These calculated values have been blurred a little, so none is exact

compound & symmetry & system & theory & remark & result \\
\hline
monoclinic HfO$_2$ & P2$_1$/c & F$_\text{O}$–Y$_\text{Hf}$ pair & approximate HSE06 & - & binding energy (positive if they attract) (F_O(+1) + Y_Hf(-1) → F_O–Y_Hf(0)) 0.38 eV \\
Si-I & - & N$_\text{Si}$–V$_\text{Si}$ pair & approximate HSE06 & - & binding energy (positive if they attract) (N_Si(+1) + v_Si(0) → N_Si–v_Si(+1)) 2.03 eV \\
4H-SiC & - & B$_\text{C}$–Si$_\text{C}$ pair & approximate HSE06 & - & binding energy (positive if they attract) (B_C(-1) + Si_C(0) → B_C–Si_C(-1)) 0.35 eV \\
h-BN & - & B$_\text{N}$–Be$_\text{B}$ pair & approximate HSE06 & B_N–Be_B(+1) may not be converged; B_N(+1) may not be converged & binding energy (positive if they attract) (B_N(+1) + Be_B(0) → B_N–Be_B(+1)) 3.87 eV \\
hexagonal La$_2$O$_3$ & - & Sr$_\text{La}$–Zr$_\text{La}$ pair & approximate HSE06 & a level of Zr_La(0) may be missing & binding energy (positive if they attract) (between neutral defects) 4.14 eV \\
wurtzite AlN & - & Si$_\text{Al}$–Zr$_\text{Al}$ pair & approximate HSE06 & - & binding energy (positive if they attract) (between neutral defects) 1.32 eV \\
bixbyite In2O3 & Ia-3 & Sn on In's site next to interstitial F & approximate HSE06 & F_i can rearrange into a lower defect & binding energy (positive if they attract) (Fermi level at the conduction band's bottom) 0.66 eV \\
ordered Hf$_{0.5}$Zr$_{0.5}$O$_2$ & Pc & H$_\text{i}$–H$_\text{i}$ pair, ordered alloy phase & approximate HSE06 & - & binding energy (positive if they attract) (Fermi level at the conduction band's bottom) 0.24 eV \\
monoclinic ZrO$_2$ & P2$_1$/c & Si$_\text{Zr}$–Si$_\text{Zr}$ pair & approximate HSE06 & - & binding energy (positive if they attract) (between neutral defects) 0.48 eV \\
InGaZnO$_4$ & P2/m & F$_\text{O}$–Sn$_\text{Ga}$ pair, ordered alloy phase & approximate HSE06 & - & binding energy (positive if they attract) (Fermi level at the valence band's top) -0.65 eV \\
monoclinic Ga$_2$O$_3$ & - & F$_\text{O}$–Si$_\text{Ga}$ pair & approximate HSE06 & - & binding energy (positive if they attract) (between neutral defects) -0.81 eV \\
wurtzite GaN & P63mc & S on N's site next to interstitial H & approximate HSE06 & - & binding energy (positive if they attract) (S_N(+1) + H_i(-1) → S_N–H_i(0)) 0.64 eV \\
diamond-cubic Ge & - & P$_\text{Ge}$–H$_\text{i}$ pair & approximate HSE06 & - & binding energy (positive if they attract) (between neutral defects) 1.69 eV \\
α-quartz SiO$_2$ & P3$_2$21 & N$_\text{O}$–P$_\text{Si}$ pair & approximate HSE06 & - & binding energy (positive if they attract) (Fermi level at mid-gap) 2.68 eV \\
beta-Si$_3$N$_4$ & - & Al$_\text{Si}$–C$_\text{Si}$ pair & approximate HSE06 & - & binding energy (positive if they attract) (Al_Si(-1) + C_Si(0) → Al_Si–C_Si(-1)) 0.08 eV \\
2H-WSe$_2$ & P6$_3$/mmc & N$_\text{Se}$–V$_\text{W}$ pair & approximate HSE06 & N_Se–v_W(0) is lower with its parts further apart & binding energy (positive if they attract) (N_Se(0) + v_W(0) → N_Se–v_W(0)) -0.32 eV \\
zircon (ZrSiO$_4$) & - & V$_\text{Si}$–H$_\text{i}$ pair & approximate HSE06 & the host may rearrange around v_Si–H_i(0); v_Si(0) can rearrange into a lower defect; the host may rearrange around v_Si(0); v_Si can rearrange into a lower defect & binding energy (positive if they attract) (between neutral defects) 6.09 eV \\